Estimates for ideal, clean interfaces

| crystal | functional | remark | result |
|---|---|---|---|
| CuBS$_2$(103) (I-42d) covered by Li(111) (Im-3m) | ML-estimated r²SCAN+rVV10 | this method failed a lab check: work of separation | interface separation energy 1.5 J/m^2 |
| PdAs$_2$(110) (Pa-3) covered by CuTe(001) (Pmmn) | ML-estimated r²SCAN+rVV10 | - | interface separation energy 0.4 J/m^2 |
| Pm-3m ZrRh3(111) on P63/mmc MnAs(10-10) | ML-estimated r²SCAN+rVV10 | - | interface separation energy 2.8 J/m^2 |
| HgCdO$_2$(100) (C2/m) covered by BaHCl(101) (P4/nmm) | ML-estimated r²SCAN+rVV10 | - | interface separation energy 0.6 J/m^2 |
| P63/mmc Ti3Al(10-10) on I4/mmm HfH2(101) | ML-estimated r²SCAN+rVV10 | - | interface separation energy 3.2 J/m^2 |
| Ru(0001) (P6$_3$/mmc) covered by WTe$_2$(001) (Pmn2$_1$) | ML-estimated r²SCAN+rVV10 | - | interface separation energy 1.7 J/m^2 |
| KErS$_2$(0001) (R-3m) covered by Zr$_5$Te$_6$(10-10) (P-3m1) | ML-estimated r²SCAN+rVV10 | this method failed a lab check: work of separation | interface separation energy 0.3 J/m^2 |
| V$_5$Si$_3$(110) (I4/mcm) covered by TbMg(111) (Pm-3m) | ML-estimated r²SCAN+rVV10 | - | interface separation energy 2.9 J/m^2 |
| Cu$_2$HgSiS$_4$(010) (Pmn2$_1$) covered by YCu$_5$(10-10) (P6/mmm) | ML-estimated r²SCAN+rVV10 | this method failed a lab check: work of separation | interface separation energy 1.7 J/m^2 |
| Pd(111) on O-ended PtCoO2(0001) (delafossite structure) | ML-estimated r²SCAN+rVV10 | this method has passed no lab check, and failed one on pairs that react | work of interfacial separation per unit area 2.9 J/m^2 |
| RbI(110) (Fm-3m) covered by PtSi(011) (Pnma) | ML-estimated r²SCAN+rVV10 | this method failed a lab check: work of separation | interface separation energy 0.4 J/m^2 |
| P63/mmc CrSb(0001) on P63/mmc WS2(0001) | ML-estimated r²SCAN+rVV10 | this method failed a lab check: work of separation | interface separation energy 1.1 J/m^2 |
| InBr(010) (Cmcm) covered by Hf$_3$Ge$_2$(100) (P4/mbm) | ML-estimated r²SCAN+rVV10 | this method failed a lab check: work of separation | interface separation energy 1.5 J/m^2 |
| La(001)/BaF$_2$(111) (fluorite structure) | ML-estimated r²SCAN+rVV10 | this method failed a lab check: a work of adhesion's change between two substrates | work of interfacial separation per unit area 0.8 J/m^2 |
| Cmcm TaB(111) on Fm-3m Rh(111) | ML-estimated r²SCAN+rVV10 | - | interface separation energy 5.6 J/m^2 |
| Nb$_3$B$_2$(110) (P4/mbm) covered by Zr$_2$Si(101) (I4/mcm) | ML-estimated r²SCAN+rVV10 | - | interface separation energy 4.6 J/m^2 |
| CuScO$_2$(11-20) (P6$_3$/mmc) covered by Zr$_3$O(10-11) (R-3c) | ML-estimated r²SCAN+rVV10 | this method failed a lab check: work of separation | interface separation energy 2.8 J/m^2 |
| LaAlO$_3$(110) (Pm-3m) covered by CaSnF$_6$(01-12) (R-3) | ML-estimated r²SCAN+rVV10 | - | interface separation energy 1.2 J/m^2 |
| MgGeN$_2$(100) (Pna2$_1$) covered by ScAs(100) (Fm-3m) | ML-estimated r²SCAN+rVV10 | this method failed a lab check: work of separation | interface separation energy 1.4 J/m^2 |
| Tm(0001) (P6$_3$/mmc) covered by FePt(101) (P4/mmm) | ML-estimated r²SCAN+rVV10 | - | interface separation energy 4 J/m^2 |
| TaS$_3$(10-1) (P2$_1$/m) covered by CrB(111) (Cmcm) | ML-estimated r²SCAN+rVV10 | - | interface separation energy 0.7 J/m^2 |
| Fm-3m LaBi(100) on I4/mmm Ca4Sb2O(001) | ML-estimated r²SCAN+rVV10 | this method failed a lab check: work of separation | interface separation energy 1.1 J/m^2 |
| Cmcm YSi(010) on Pnma GeS(100) | ML-estimated r²SCAN+rVV10 | this method failed a lab check: work of separation | interface separation energy 1.5 J/m^2 |
| LaBi(100) (Fm-3m) covered by Nb$_5$N$_6$(10-10) (P6$_3$/mcm) | ML-estimated r²SCAN+rVV10 | - | interface separation energy 2.1 J/m^2 |
| ScGe$_2$(010) (Cmcm) covered by LaGa$_2$(0001) (P6/mmm) | ML-estimated r²SCAN+rVV10 | - | interface separation energy 2.8 J/m^2 |
| In(101) on Nb2C(01−12) (anti-CdI2 structure) | ML-estimated r²SCAN+rVV10 | this method has passed no lab check, and failed one on pairs that react | work of interfacial separation per unit area 2.6 J/m^2 |
| Cmcm TiSi2(010) on Fm-3m SnTe(100) | ML-estimated r²SCAN+rVV10 | this method failed a lab check: work of separation | interface separation energy 1.6 J/m^2 |
| InF$_3$(10-14) (R-3c) covered by PdSb$_2$(110) (Pa-3) | ML-estimated r²SCAN+rVV10 | this method failed a lab check: work of separation | interface separation energy 1 J/m^2 |
| ZnS(110) (F-43m) covered by P(010) (Cmce) | ML-estimated r²SCAN+rVV10 | - | interface separation energy 0.2 J/m^2 |
| 6H SiC(0001)B covered by RuAs$_2$(001) (Pnnm) | ML-estimated r²SCAN+rVV10 | - | interface separation energy 3.4 J/m^2 |
| MoS$_2$(0001) (R3m) covered by YbSi$_2$(11-21) (P6/mmm) | ML-estimated r²SCAN+rVV10 | this method failed a lab check: work of separation | interface separation energy 0.9 J/m^2 |
| Ba$_2$ZnSb$_2$(010) (Ibam) covered by TaN(100) (Fm-3m) | ML-estimated r²SCAN+rVV10 | this method failed a lab check: work of separation | interface separation energy 1 J/m^2 |